{"compound": "glassy W₀.₆₄Si₀.₃₆O₂.₆₄", "method": "ML-r²SCAN", "remark": "a learned potential made the glass", "ε(0)": 7.6}
{"compound": "Sc2ZrAl3", "space_group": "Imma", "method": "ML-r²SCAN", "predicted bandgap [eV]": 0.00}
{"compound": "amorphous Al69La25Si6 oxide", "method": "an ML model of a learned potential", "mass density ρ_m [g/cc]": 3.93}
{"compound": "Si₀.₉₀₆₂₅Sn₀.₀₉₃₇₅/Si₀.₁₅₆₂₅Ge₀.₈₄₃₇₅, strained to Si₀.₆₈₇₅Ge₀.₃₁₂₅ (001)", "method": "ML-HSE06+SOC", "remark": "this method failed a lab check", "valence-band offset (Si₀.₉₀₆₂₅Sn₀.₀₉₃₇₅ minus Si₀.₁₅₆₂₅Ge₀.₈₄₃₇₅) [eV]": -0.50}